# Neural-network predictions for real and hypothetical materials (not simulated directly)

PdScSi₂ (No. 62)
functional: ML-DFT (r2SCAN)
absorption of a small sphere in water (700 to 1350 nm): 5.16 μm²/μm³

B₂ErOs (No. 44)
functional: ML-DFT (r2SCAN)
unscreened plasma energy of free electrons: 2.63 eV

Ca₂O₄Ti (No. 61), (100) surface
functional: ML-DFT (r2SCAN)
estimated gap at face: 3.00 eV

PtO(SeO4) (P212121)
functional: ML-r2SCAN+rVV10
estimated least direct gap: 1.23 eV

Al₂Cu₄Pd₅Sc₉Zn₂ (No. 166)
functional: ML-DFT (r2SCAN)
permittivity at 633 nm (ε1): -3.5

Ag4MgP12 (P21/c)
functional: ML-DD-r2SCANH with spin-orbit coupling
excess of the least direct gap over the band gap by DD-r2SCANH: 0.159 eV

Y2PtSe4 (P-1)
functional: ML-r2SCAN shifted to the HSE06 gap + SOC
direct absorption at 589 nm: 12.1 per μm

Ca₃Cu₄O₂₀SrY₈ (No. 6)
functional: ML-DFT (r2SCAN)
distance to the next valence band of its spin: 0.009 eV

Bi₁₄Cu₆Pt₆Sn (No. 166)
functional: ML-DFT (r2SCAN)
interband ε2 (1.5 eV): 35.2

Al₂Ba₅S₈ (No. 139)
functional: ML-DFT (r2SCAN)
hole polaron mass: 2.99 m_e

AgInGeTe4 (I-4)
functional: ML-r2SCAN+rVV10
highest phonon frequency: 227 cm-1

Ga₃O₆Y (No. 2), (010) surface, from the bulk band edges
functional: ML-DFT (r2SCAN)
electron affinity: 3.53 eV

BaS₉Se₁₄Ti₃Tl₄ (No. 15)
functional: ML-r2SCAN+rVV10
density: 5.09 g/cm³

AlPt₅Ti₂ (No. 72)
functional: ML-DFT (r2SCAN)
cohesive energy: 6.17 eV/atom

ZnTiO₃ (zinc metatitanate) (No. 161)
functional: ML-r2SCAN+U
vibrational free energy (600 K): -43 meV/atom

Sr2Pd2Ge3 (Cmcm)
functional: ML-DFT (r2SCAN)
reflectance (550 nm): 43.3 %